ML estimates.

ML-r²SCAN gives Mg7As2Bi2 (space group P-4m2, #115) (temperature: 300) a mean κ_lat at room temperature with no phonon–isotope scattering (r2SCAN phonon BTE) of 1.48 W/m-K.
ML-r²SCAN predicts that CoMnCr4Se8 (space group F-43m, #216) (at a temperature of 300 K) has a lattice contribution to thermal conductivity in the isotopically pure limit of 11.5 W/m-K.
ML-r²SCAN predicts that Sr2(O2)F2 (space group C2/m) has a mean κ_lat at room temperature with no phonon–isotope scattering (r2SCAN phonon BTE) of 5.8 W/m-K.
ML-r²SCAN+rVV10 gives K9Ga25As20 (space group P-43m, #215) (temperature: 300) a mean κ_lat at room temperature with no phonon–isotope scattering (r2SCAN phonon BTE) of 2.59 W/m-K.
ML-r²SCAN predicts that Ba2CaIn2O6 (space group I4/mmm) (at 300 K) has a lattice contribution to thermal conductivity in the isotopically pure limit of 2.43 W/m-K.
ML-r²SCAN gives Sr3BCNCl2 (space group Pnma) (at 300 K) a lattice contribution to thermal conductivity in the isotopically pure limit of 1.87 W/m-K.
ML-r²SCAN predicts that CaHgSe2 (space group R-3m) (at 300 K) has a lattice contribution to thermal conductivity in the isotopically pure limit of 3.19 W/m-K.
ML-r²SCAN gives Ba3LaCuAs4 (space group P2_1/c, #14) (temperature: 300) a mean κ_lat at room temperature with no phonon–isotope scattering (r2SCAN phonon BTE) of 1.39 W/m-K.
ML-r²SCAN+rVV10 predicts that ScSbO3 (space group P2_1/m, #11) (at a temperature of 300 K) has a lattice contribution to thermal conductivity in the isotopically pure limit of 7.6 W/m-K.
ML-r²SCAN gives Ge3Si2O(NO4)6 (space group P-4, #81) (at a temperature of 300 K) a lattice contribution to thermal conductivity in the isotopically pure limit of 1.44 W/m-K.
ML-r²SCAN gives Tl3InSb2Te2Se4 (space group P-3m1, #164) (at a temperature of 300 K) a lattice contribution to thermal conductivity in the isotopically pure limit of 0.58 W/m-K.
ML-r²SCAN predicts that KCdF3 (space group Pm-3m) (at 300 K) has a lattice contribution to thermal conductivity in the isotopically pure limit of 1.33 W/m-K.
ML-r²SCAN+U predicts that Ba2BiCoO5 (space group C2, #5) (at a temperature of 300 K) has a lattice contribution to thermal conductivity in the isotopically pure limit of 1.33 W/m-K.
ML-r²SCAN+rVV10 predicts that Mg6Sb3N (space group R3m, #160) has a mean κ_lat at room temperature with no phonon–isotope scattering (r2SCAN phonon BTE) of 1.55 W/m-K.
ML-r²SCAN+rVV10 gives Rb3KGa4O8 (space group P212121) (temperature: 300) a mean κ_lat at room temperature with no phonon–isotope scattering (r2SCAN phonon BTE) of 1.03 W/m-K.
ML-r²SCAN predicts that Ge2CO3 (space group P212121) (at 300 K) has a lattice contribution to thermal conductivity in the isotopically pure limit of 1.29 W/m-K.
ML-r²SCAN+U predicts that Pb6MnLu(BO3)6 (space group P-1, #2) (at a temperature of 300 K) has a lattice contribution to thermal conductivity in the isotopically pure limit of 1.15 W/m-K.
ML-r²SCAN+rVV10 gives BGaAs2 (space group Pna2_1, #33) a mean κ_lat at room temperature with no phonon–isotope scattering (r2SCAN phonon BTE) of 45 W/m-K.
ML-r²SCAN predicts that GdIn10Bi6IrO27 (space group Pnma) (at 300 K) has a lattice contribution to thermal conductivity in the isotopically pure limit of 2.15 W/m-K.
ML-r²SCAN gives K4Ca2ZnSi2N6 (space group C2/m) a mean κ_lat at room temperature with no phonon–isotope scattering (r2SCAN phonon BTE) of 3.9 W/m-K.
ML-r²SCAN+rVV10 predicts that Cs3K2Ge22P47 (space group I-4m2, #119) (at a temperature of 300 K) has a lattice contribution to thermal conductivity in the isotopically pure limit of 2.77 W/m-K.
ML-r²SCAN+U predicts that Na1.5Li1.5CrF6 garnet (at a temperature of 300 K) has a lattice contribution to thermal conductivity in the isotopically pure limit of 1.74 W/m-K.
ML-r²SCAN+rVV10 predicts that In4CuSnIr7Se11 (space group R3, #146) (temperature: 300) has a mean κ_lat at room temperature with no phonon–isotope scattering (r2SCAN phonon BTE) of 1.21 W/m-K.
ML-r²SCAN+rVV10 gives Ba2Al2Se5 (space group P2_1/c, #14) (at a temperature of 300 K) a lattice contribution to thermal conductivity in the isotopically pure limit of 0.82 W/m-K.
ML-r²SCAN predicts that GaSb3O6 (space group Cmc2_1, #36) (temperature: 300) has a mean κ_lat at room temperature with no phonon–isotope scattering (r2SCAN phonon BTE) of 1.53 W/m-K.
ML-r²SCAN gives ordered In0.75Al0.25P (space group I-42m, #121) (at a temperature of 300 K) a lattice contribution to thermal conductivity in the isotopically pure limit of 34 W/m-K.
ML-r²SCAN gives Hf2Sc6Ti3Sn4O23 (space group P21) a mean κ_lat at room temperature with no phonon–isotope scattering (r2SCAN phonon BTE) of 2.26 W/m-K.
ML-r²SCAN+rVV10 gives BeGa2Se4 (space group P4/nbm, #125) (at a temperature of 300 K) a lattice contribution to thermal conductivity in the isotopically pure limit of 10.6 W/m-K.
ML-r²SCAN predicts that CuBe4AlO6 (space group Amm2, #38) has a mean κ_lat at room temperature with no phonon–isotope scattering (r2SCAN phonon BTE) of 57 W/m-K.
ML-r²SCAN predicts that Y5Ru2O12 (space group C2/m, #12) (at a temperature of 300 K) has a lattice contribution to thermal conductivity in the isotopically pure limit of 11.1 W/m-K.
ML-r²SCAN predicts that BaBiO(GaO3) (space group C2, #5) (at a temperature of 300 K) has a lattice contribution to thermal conductivity in the isotopically pure limit of 1.51 W/m-K.
ML-r²SCAN predicts that Lu3Be3NbSi2O14 (space group P-1, #2) (at a temperature of 300 K) has a lattice contribution to thermal conductivity in the isotopically pure limit of 3.7 W/m-K.